Rb₄MoWBr₈F₄ (space group P-1) was studied in ML-r2SCAN+U, where its predicted volume deformation potential of the band gap aV equals 0.53 eV. Within ML-r2SCAN+U, MgTaMn₂O₆ (space group P1) is found to have a predicted volume deformation potential of the band gap aV of 2.84 eV. Within ML-DFT (r2SCAN), Cu₂Ta₂O₇ (space group Fd-3m) is found to have a predicted volume deformation potential of the band gap aV of -0.02 eV. Within ML-r2SCAN+rVV10, C₁₄H₁₀S₂ (space group P-1) is found to have a predicted volume deformation potential of the band gap aV of 1.24 eV. Within ML-DFT (r2SCAN), Pr₂NCl₃ (space group Ibam) (remark: 4f levels left out) is found to have a predicted volume deformation potential of the band gap aV of 2.60 eV. Zr₂ON₂ (space group C2/c) was studied in ML-DFT (r2SCAN), where its predicted volume deformation potential of the band gap aV equals 0.51 eV. Within ML-DFT (r2SCAN), Rb₆ScCrSn₁₂O₂₉ (space group P31m) is found to have a predicted volume deformation potential of the band gap aV of -1.38 eV. Within ML-DFT (r2SCAN), Cs₂AlF₅ (cesium pentafluoroaluminate) (space group P4/mmm) is found to have a predicted volume deformation potential of the band gap aV of -4.07 eV. MgMn4O8 (space group C2/m) was studied in ML-r2SCAN+U, where its predicted volume deformation potential of the band gap aV equals 2.12 eV. Mg₂InAsO₆ (space group P2₁/m) was studied in ML-r2SCAN+U, where its predicted volume deformation potential of the band gap aV equals -7.55 eV. Na₃BAs₂ (space group P2₁/c) was studied in ML-DFT (r2SCAN), where its predicted volume deformation potential of the band gap aV equals 0.08 eV. Within ML-DFT (r2SCAN), Li₃MoO₃N (space group Pmn2₁) is found to have a predicted volume deformation potential of the band gap aV of -0.45 eV.